ML estimates for possibly hypothetical materials.

ML-r²SCAN run on wurtz-stannite Cu₂CdSiSe₄ finished: static k value = 10.6
ML-r2SCAN+U run on ordered Mg₀.₅Cd₀.₅FeF₄(001) surface (space group P2₁, #4), from the bulk band edges finished: IP = 5.76 eV